Estimated by a model fitted to DFT

{"compound": "tetragonal MnIr(110) covered by β-DyH₂(111)", "method": "ML-r2SCAN+rVV10", "separation work [J m⁻²]": 2.77}
{"compound": "La(111)/anti-rutile-type Ti₂N(110)", "method": "ML-r2SCAN+rVV10", "remark": "this method has passed no lab check, and failed one on pairs that react", "ideal work of separation (W_sep) [J m⁻²]": 2.51}
{"compound": "Ti(0001)/spinel-type MgGa₂O₄(001)", "method": "ML-r2SCAN+rVV10", "remark": "this method failed a lab check: a work of adhesion's change between two substrates", "ideal work of separation (W_sep) [J m⁻²]": 2.59}
{"compound": "P-3m1 AgScSe2(10-10) on Fdd2 Au2O3(100)", "method": "ML-r2SCAN+rVV10", "separation work [J m⁻²]": 2.41}